Approximate values: calculated results with some random noise added.

According to approximate r²SCAN (VASP, unrelaxed, k points: 8, spin orbit: False), the change in electron Schottky barrier height for Sb for Si in plane 3 (site 1, with 4 Si as neighbours) at a contact of amorphous Ni0.50Si0.50 on Si, sample 3 equals about -0.94 eV.
The entry for Si-site Ga at the junction of amorphous Ti0.50(Si,Ge)0.50 with Si0.5Ge0.5 (sample no. 3, layer 3, site no. 1, local environment: 2 Ge, 2 Si) records the approximate r²SCAN (Ansatz, on VASP's structure) change in electron Schottky barrier height as about 0.2 eV.
The change in electron Schottky barrier height obtained with approximate r²SCAN (VASP, relaxed) for the boron interstitial at site 3, 1-fold coordinated by Si, in an amorphous Ti0.33Si0.67 contact layer on silicon (sample 4) is about 0.1 eV.
For Ga for Si in the film (site 6, with 7 Ti as neighbours) at a contact of amorphous Ti0.50Si0.50 on Si, sample 15, approximate r²SCAN (Ansatz, on VASP's structure) gives the change in electron Schottky barrier height as 0.00 eV.
[approximate r²SCAN (VASP, relaxed)] The change in electron Schottky barrier height for B in a void of the film (site 2, with 1 Ti and 3 Si as neighbours) at a contact of amorphous Ti0.50Si0.50 on Si, sample 1 is about 0.11 eV.
The approximate r²SCAN (VASP, relaxed) prediction for the change in electron Schottky barrier height of Sb for Si in plane 2 (site 4, with 4 Si as neighbours) at a contact of amorphous Pt0.50Si0.50 on Si, sample 2 is about -0.31 eV.
Method: approximate r²SCAN (VASP, relaxed); property: change in electron Schottky barrier height; structure: Si-site Ga at the junction of amorphous Ti0.33(Si,Ge)0.67 with Si0.5Ge0.5 (sample no. 4, layer 3, site no. 2, local environment: 1 Ge, 3 Si); value: 0.59 eV.
We consider substitutional S on Ge site 7 (3 Ti, 2 Ge and 1 Si neighbors) in plane 1 of the amorphous Ti0.50(Si,Ge)0.50/Si0.5Ge0.5 contact (wide sample 3), for which the approximate HSE06 + SOC change in electron Schottky barrier height is 0.07 eV.
For the As-on-Ge defect in atomic layer 2 (site 2, next to 4 Ge atoms) of the Ge/amorphous Ti0.50Ge0.50 junction, sample 1, the approximate HSE06 + SOC change in electron Schottky barrier height is about -0.10 eV.
In approximate HSE06 + SOC, the change in electron Schottky barrier height associated with Sn_Si at the a-Ti0.33(Si,Ge)0.67/Si0.5Ge0.5 interface (sample 3, plane 4, site 2, coordinated by 4 Si) is -0.02 eV.
The approximate r²SCAN (VASP, relaxed) result for the change in electron Schottky barrier height of an amorphous Ti0.50Si0.50 contact on Si (sample 3) with S in place of the Si atom at site 3 in the film (adjacent to 5 Ti and 2 Si) is -0.1 eV.
Property: change in electron Schottky barrier height; system: B for Si in plane 4 (site 4, with 4 Si as neighbours) at a contact of amorphous Ti0.50Si0.50 on Si, sample 9; approximate HSE06 + SOC value: about 0.54 eV.
System: Si-site In at the junction of amorphous Ti0.62(Si,Ge)0.38 with Si0.5Ge0.5 (sample no. 1, layer 3, site no. 1, local environment: 2 Ge, 2 Si); functional: approximate HSE06 (VASP, unrelaxed); change in electron Schottky barrier height: 0.37 eV.
